Approximate values: calculated results with some random noise added.

Turning to a crystalline MoPt/amorphous ZrO2 stack, with 4.5 interfacial O atoms per nm² (remark: a learned potential made the glass), the approximate DFT-r2SCAN unrelaxed interfacial separation energy per unit area amounts to 3.4 J/m^2.
Entry for WSi on amorphous HfO2 (remark: a learned potential made the glass): approximate DFT-r2SCAN unrelaxed interfacial separation energy per unit area = 1.48 J/m^2.
For a crystalline RhW/amorphous HfO2 stack, with 2 interfacial O atoms per nm² (remark: a learned potential made the glass), we find the approximate DFT-r2SCAN unrelaxed interfacial separation energy per unit area to be 2.4 J/m^2.
The entry for La3Tc on amorphous Al2O3 (remark: a learned potential made the glass) records the approximate DFT-r2SCAN unrelaxed interfacial separation energy per unit area as about 2.78 J/m^2.
